Learned estimates of DFT results.

ML-r²SCAN+rVV10 predicts that NaErS2(10-14) [R-3m] grown on GeSb2Te4(0001) [R-3m], lattice match 2 has a shortest interfacial contact distance of 3.4 Å. ML-r²SCAN+rVV10 predicts that Cu(111) [Fm-3m] grown on BeO(11-20) [P63mc] has a shortest interfacial contact distance of 2.2 Å. ML-r²SCAN+rVV10 gives P3121 Te(10-10) on P-1 HfZrO4(001) [baddeleyite (001)] a shortest interfacial contact distance of 2.7 Å. ML-r²SCAN+rVV10 gives NdHg(100) [Pm-3m] grown on Ga2O3(100) [C2/m] a shortest interfacial contact distance of 2.4 Å. ML-r²SCAN+rVV10 predicts that Co2Si(001) [Pnma] grown on CaPdF6(01-12) [R-3] has a shortest interfacial contact distance of 1.6 Å. ML-r²SCAN+rVV10 gives NaMgF3(010) [Pnma] grown on Bi4Ge3O12(110) [I-43d] a shortest interfacial contact distance of 2.0 Å. ML-r²SCAN+rVV10 predicts that MoSe2(0001) [P63/mmc] grown on FeNi3(110) [Pm-3m] has a shortest interfacial contact distance of 2.4 Å. ML-r²SCAN+rVV10 predicts that Ta5B6(111) [Cmmm] grown on CoPt(001) [P4/mmm] has a shortest interfacial contact distance of 2.0 Å.